Approximate values from a learned model for real and hypothetical materials (not first-principles results)

ML-r2SCAN meta-GGA predicts that a neutral vacancy on the O sublattice in RbCd(NO2)3 (No. 146) (O-rich limit) has a defect formation energy of 2.31 eV.
ML-r2SCAN meta-GGA gives a neutral vacancy on the Te sublattice in Cd4Te2SeS (No. 121) (Te-rich limit) a defect formation energy of 2.54 eV.
ML-r2SCAN+U predicts that a neutral vacancy on the C sublattice in Cr(CO3)3 (No. 46) (C-rich limit) has a defect formation energy of 5.76 eV.
ML-r2SCAN meta-GGA predicts that a neutral Cu vacancy in NiSnCuV (F-43m) (Cu-rich) has a defect formation energy of 0.05 eV.
ML-r2SCAN meta-GGA predicts that a neutral vacancy on the Fe sublattice in LaFe16Si8I3 (No. 136) (Fe-rich limit) has a defect formation energy of 0.83 eV.
ML-r2SCAN+rVV10 predicts that a neutral vacancy on the Mg sublattice in MgS (No. 62) (Mg-rich limit) has a defect formation energy of 5.64 eV.
ML-r2SCAN meta-GGA predicts that a neutral Co vacancy in Co2As (P-62m) (Co-rich) has a defect formation energy of -0.38 eV.
ML-r2SCAN meta-GGA gives a neutral vacancy on the Nb sublattice in Ti3NbZn9Pt3 (No. 12) (Nb-rich limit) a defect formation energy of 1.34 eV.
ML-r2SCAN meta-GGA gives a neutral vacancy on the O sublattice in Li2Y4W7O22 (No. 143) (O-rich limit) a defect formation energy of 5.09 eV.
ML-r2SCAN+U predicts that a neutral vacancy on the Mo sublattice in Ge2MoO4 (No. 62) (Mo-rich limit) has a defect formation energy of 2.69 eV.
ML-r2SCAN+rVV10 gives a neutral vacancy on the In sublattice in In2Te3 (No. 9) (In-rich limit) a defect formation energy of 2.22 eV.
ML-r2SCAN meta-GGA gives a neutral vacancy on the S sublattice in Ga2SiS (No. 122) (S-rich limit) a defect formation energy of 3.62 eV.
ML-r2SCAN meta-GGA gives a neutral vacancy on the Hf sublattice in Hf3Ti2Ga3 (No. 193) (Hf-rich limit) a defect formation energy of 3.43 eV.
ML-r2SCAN meta-GGA gives a neutral vacancy on the Ga sublattice in Mo3Ga2C (No. 213) (Ga-rich limit) a defect formation energy of 0.74 eV.
ML-r2SCAN+rVV10 predicts that a neutral vacancy on the I sublattice in Rb4CaBiI3 (No. 129) (I-rich limit) has a defect formation energy of 3.75 eV.
ML-r2SCAN meta-GGA predicts that a neutral O vacancy in Si2TiO6 (P42/mnm) (O-rich) has a defect formation energy of 5.47 eV.
ML-r2SCAN+rVV10 gives a neutral vacancy on the Zr sublattice in ZrSe3 (No. 11) (Zr-rich limit) a defect formation energy of 7.07 eV.
ML-r2SCAN meta-GGA predicts that a neutral vacancy on the Cu sublattice in Ti2CuAg (No. 123) (Cu-rich limit) has a defect formation energy of 1.61 eV.
ML-r2SCAN+rVV10 predicts that a neutral vacancy on the Ce sublattice in NbNi2Ce2 (No. 62) (Ce-rich limit) has a defect formation energy of 2.78 eV.
ML-r2SCAN meta-GGA predicts that a neutral W vacancy in La6WO12 (R3c) (W-rich) has a defect formation energy of 15.00 eV.
ML-r2SCAN meta-GGA predicts that a neutral O vacancy in YTmTi4O2 (Pbam) (O-rich) has a defect formation energy of 6.59 eV.
ML-r2SCAN meta-GGA gives a neutral vacancy on the Fe sublattice in FeSc4S8 (No. 10) (Fe-rich limit) a defect formation energy of 2.20 eV.
ML-r2SCAN meta-GGA predicts that a neutral Mg vacancy in LaSc2Mg9 (R-3m) (Mg-rich) has a defect formation energy of 1.12 eV.
ML-r2SCAN meta-GGA predicts that a neutral Pt vacancy in NbPtGa (F-43m) (Pt-rich) has a defect formation energy of 4.80 eV.
ML-r2SCAN meta-GGA gives a neutral vacancy on the Hf sublattice in Hf4Ru3Zn (No. 25) (Hf-rich limit) a defect formation energy of 3.21 eV.
ML-r2SCAN+rVV10 gives a neutral vacancy on the Se sublattice in AgBiMgSe3 (No. 11) (Se-rich limit) a defect formation energy of 1.65 eV.
ML-r2SCAN meta-GGA gives a neutral vacancy on the As sublattice in Co3NiAs2 (No. 99) (As-rich limit) a defect formation energy of 2.33 eV.
ML-r2SCAN meta-GGA predicts that a neutral vacancy on the N sublattice in SrCa8N6 (No. 12) (N-rich limit) has a defect formation energy of 2.26 eV.
ML-r2SCAN meta-GGA gives a neutral vacancy on the Cu sublattice in Hf2PbCu6 (No. 191) (Cu-rich limit) a defect formation energy of 0.74 eV.
ML-r2SCAN meta-GGA predicts that a neutral vacancy on the Ge sublattice in V2Rh5Ge (No. 65) (Ge-rich limit) has a defect formation energy of 2.47 eV.
ML-r2SCAN meta-GGA predicts that a neutral vacancy on the Mn sublattice in MnPdIn12 (No. 38) (Mn-rich limit) has a defect formation energy of 0.39 eV.
ML-r2SCAN meta-GGA gives a neutral vacancy on the O sublattice in CsVBr2Cl2O (No. 5) (O-rich limit) a defect formation energy of 3.21 eV.